Rough figures, taken from calculations and perturbed at random.

With approximate r²SCAN, the charge-state transition level (3+/2+) referenced to the VBM for the Y_Al–V_N pair in wurtzite AlN (P6_3mc) is about 0.1 eV.
Estimated charge-state transition level (3+/+) referenced to the VBM for the V_N defect in β-Si3N4 (approximate HSE06): about 0.19 eV.
For the charge-state transition level (+/0) referenced to the VBM of the S_N–Si_B pair in cubic BN, approximate PBE0 yields 5.03 eV.
We report the approximate r²SCAN acceptor ionization energy (0/−) for the Ge_Ga–Li_Ga pair in wurtzite GaN as 0.47 eV.
For reference, the approximate PBE0 charge-state transition level (3−/4−) referenced to the VBM for the W_Hf–Y_Zr pair in monoclinic ordered Hf0.5Zr0.5O2 (Pc, long-range-ordered alloy) (remark: some electrons of W_Hf–Y_Zr(-4) may be the host's own) is about 5.4 eV.
The charge-state transition level (+/0) referenced to the VBM for the Mg_Hf–Mg_Hf pair in baddeleyite-type HfO2 (remark: the host may rearrange around Mg_Hf–Mg_Hf(+1); a lower state of Mg_Hf–Mg_Hf(+1) may be missing; the host may rearrange around Mg_Hf–Mg_Hf(0)), according to approximate r²SCAN, is about -1.26 eV.
With the approximate HSE06 functional, the charge-state transition level (2−/4−) referenced to the VBM for the P_Si–P_Si pair in orthorhombic Si2N2O (Cmc2_1) (remark: some electrons of P_Si–P_Si(-4) may be the host's own; P_Si–P_Si(-4) may not be converged) works out to about 6.4 eV.
We consider Mg on Zn's site next to interstitial F in InGaZnO4 (P2/m, an ordered alloy) (remark: Mg_Zn–F_i can rearrange into a lower defect), for which the approximate PBE0 acceptor ionization energy (0/−) is 1.49 eV.
The approximate PBE0 result for the charge-state transition level (−/2−) referenced to the VBM of the Lu_Hf–Nb_Hf pair in baddeleyite-type HfO2 is 4.79 eV.
The approximate HSE06 result for the charge-state transition level (2+/+) referenced to the VBM of the La_Ca–O_F pair in alpha-CaF2 (remark: the host may rearrange around La_Ca–O_F(+2)) is about 1.4 eV.
